The (10$\bar{1}$1) facet of MgBe$_{3}$O$_{4}$ (P$\bar{6}$2c, #190) was studied in ML-r2SCAN, where its E$_{ads}$(H) from r2SCAN equals 0.71 eV.
The (110) surface of Ag4Se (Pmn21) was studied in ML-RPBE, where its RPBE-calculated hydrogen adsorption energy ΔE_H* equals 0.46 eV.
The (110) facet of Sr$_{12}$Sn$_{4}$OS$_{15}$ (I$\bar{4}$3m, #217) was studied in an ML model of the study of adsorption in HSE06 (starting from r2SCAN's structures), where its E$_{ad}$ of H using HSE06 equals -0.13 eV.
The (001) surface of Ta5AlP2 (I4/mcm) was studied in ML-BEEF-vdW, on RPBE's structures, where its OH adsorption energy (BEEF-vdW) equals -1.89 eV.
The (100) facet of OsSbTe (P2$_{1}$/c, #14) was studied in ML-RPBE, where its RPBE-calculated hydrogen adsorption energy ΔE_H* equals -0.31 eV.
Within an ML model of the study of adsorption in HSE06 (starting from r2SCAN's structures), the (010) surface of La2Yb3Mn6FePt8 (Amm2) is found to have an E$_{ad}$ of H using HSE06 of -0.77 eV.
Within ML-r2SCAN, the (114) facet of CeClAl$_{3}$ (I4mm, #107) is found to have an E$_{ads}$(O) from r2SCAN of -2.15 eV.
Within an ML model of the study of adsorption in HSE06 (starting from r2SCAN+rVV10's structures), the (10-10) surface of Nb8C7 (P63/mcm) is found to have an E$_{ad}$ of S using HSE06 of -2.78 eV.
Within ML-r2SCAN, the (001) facet of HfVN$_{4}$ (Pmmn, #59) is found to have an E$_{ads}$(H) from r2SCAN of -0.68 eV.
The (20$\bar{1}$) facet of Ru$_{2}$Ni$_{3}$ (C2/c, #15) was studied in an ML model of the study of adsorption in HSE06 (starting from r2SCAN's structures), where its E$_{ads}$ of CO (HSE06) equals -2.07 eV.
The (011) facet of CuTcO$_{4}$ (Pna2$_{1}$, #33) was studied in ML-RPBE, where its *OOH adsorption energy ΔE from RPBE equals 4.61 eV.
Within ML-RPBE, the (100) facet of Mo$_{3}$Ge (Pm$\bar{3}$n, #223) is found to have a RPBE-calculated nitrogen adsorption energy ΔE_N* of -1.03 eV.
Within ML-r2SCAN, the (110) surface of NbVZnLa5 (P4/mbm) is found to have an E$_{ads}$(H) from r2SCAN of -0.93 eV.
Within ML-r2SCAN, the (110) facet of L21 Co$_{2}$FeAl is found to have an E$_{ads}$(O) from r2SCAN of -0.85 eV.
The (111) facet of La$_{3}$InO (Pm$\bar{3}$m, #221) was studied in an ML model of the study of adsorption in HSE06+D4 (starting from r2SCAN+rVV10's structures), where its HSE06+D4 adsorption energy of oxygen equals -3.25 eV.
Within ML-RPBE, the (100) surface of Ti6FeGe (Pm-3) is found to have a RPBE-calculated hydrogen adsorption energy ΔE_H* of -0.90 eV.